Calculated results with some random noise added

compound, symmetry, system, method, remark, result
C, Fd-3m, Be on C's site next to Be on C's site, approximate HSE06, -, acceptor ionization energy (0/−1) 1.54 eV
4H-SiC, P63mc, P on C's site next to Ti on Si's site, approximate HSE06, -, "binding energy E_b (n-type limit, E_F = E_c, positive means attraction) 1.2 eV"
Si-I, -, Se_Si-Nᵢ associate, approximate HSE06, -, "binding energy E_b (Se_Si⁺¹ + Nᵢ⁰ ⇌ (Se_Si–Nᵢ)⁺¹, positive means attraction) 2.08 eV"
monoclinic Ga₂O₃, -, Li_Ga-N_O associate, approximate HSE06, Li_Ga–N_O(+5) has rearranged away from the named sites; the host may rearrange around Li_Ga–N_O(+5); Li_Ga–N_O(+5) may not be converged, charge-state transition level (+5/+3) referenced to the VBM 0.69 eV
wurtzite GaN, P6₃mc, Al_Ga-Li_Ga associate, approximate HSE06, -, "binding energy E_b (Al_Ga⁰ + Li_Ga⁺¹ ⇌ (Al_Ga–Li_Ga)⁺¹, positive means attraction) -0.14 eV"
monoclinic HfO₂, -, F_O-N_O associate, approximate HSE06, F_O–N_O(+6) may not be converged; N_O(+5) may not be converged, "binding energy E_b (F_O⁺¹ + N_O⁺⁵ ⇌ (F_O–N_O)⁺⁶, positive means attraction) -1.1 eV"
HfSiO4, I41/amd, P on Si's site next to a vacancy of O, approximate HSE06, -, charge-state transition level (+3/+1) referenced to the VBM 2.19 eV
zinc-blende BN, -, Be_B-V_N associate, approximate HSE06, v_N can rearrange into a lower defect, "binding energy E_b (Be_B⁻¹ + V_N⁺³ ⇌ (Be_B–V_N)⁺², positive means attraction) 2.71 eV"
bixbyite In₂O₃, -, C_O defect, approximate HSE06, at or just beyond a band edge in HSE06, charge-state transition level (+2/−1) referenced to the VBM 2.73 eV
HfO₄Zr, Pc, "Sc_Hf-Y_Zr associate, chemically ordered alloy", approximate HSE06, the host may rearrange around Sc_Hf–Y_Zr(+2); the host may rearrange around Sc_Hf–Y_Zr(+1), charge-state transition level (+2/+1) referenced to the VBM 0.76 eV
MgO, Fm-3m, Ga_Mg-N_O associate, approximate HSE06, -, "binding energy E_b (Ga_Mg⁺¹ + N_O⁰ ⇌ (Ga_Mg–N_O)⁺¹, positive means attraction) 0.43 eV"
alpha-quartz SiO2, P3221, Mg on Si's site next to interstitial Cu, approximate HSE06, Mg_Si–Cu_i(+1) can rearrange into a lower defect; Mg_Si–Cu_i can rearrange into a lower defect, charge-state transition level (+2/+1) referenced to the VBM 0.31 eV
alpha-Al₂O₃, -, Ti_Al-Hᵢ associate, approximate HSE06, -, "binding energy E_b (Ti_Al⁰ + Hᵢ⁺¹ ⇌ (Ti_Al–Hᵢ)⁺¹, positive means attraction) -0.16 eV"
wurtzite AlN, -, Zr_Al-Hᵢ associate, approximate HSE06, -, "binding energy E_b (neutral defects, positive means attraction) 3.85 eV"
wurtzite OZn, P6₃mc, N_O-V_O associate, approximate HSE06, the host may rearrange around N_O(+3), "binding energy E_b (p-type limit, E_F = E_v, positive means attraction) -1.55 eV"
tetragonal OSn, -, "diffusion of interstitial N, q=-1", approximate r²SCAN, "In r2SCAN a form with the displaced host atom further from the guest, or the host further rearranged, lies up to 0.5 eV below the lowest compact form", 2D migration barrier in the (0 0 1) plane 1.43 eV